Estimates, from a fitted model

Columns: ML-estimated enthalpy of formation [eV atom⁻¹]; ML-estimated Debye temperature [kelvins]
SbWOF9 is -2.4 200
Ga₃Cs₆Sb₅ is -0.51 120
Nd7O12 is -3.7 360
SmCo0.5Fe0.5O2.982 is -2.7 450
Pd₃Mn₆La₆Na₂O₂₅ is -2.5 440
Zr₀.₀₉Pt₀.₉₁ is -0.36 250
dibromine pentoxide (Br₂O₅) is 0.03 220
Pm-3m YbGa3 is -0.47 260
hafnium trifluoride (HfF₃) is -3.6 270
Fe₄H is 0.04 440
PdAl₃F₁₁ is -3.4 500
Ni₂Sn is -0.23 310
cubic Zn₂Ta (Fd3̄m, no. 227) is -0.15 350
Pd₃Ga₇ is -0.47 320
Sb5Pd is -0.19 200
CuSiF6 is -2.8 360
ZnH₈N₂F₄ is -1.3 410
TcLiS₄ is -0.69 260
Sr3Li2H29Re3 is -0.25 340
AuPd₃Cs₇I₄Cl₁₂ is -1.4 120
potassium calcium chloride (KCaCl₃) is -2.6 250
La₆O₄BrP₃ is -2.9 280
aluminium monoxide (AlO) is -2.8 660
Cs₇O₄ is -1.2 110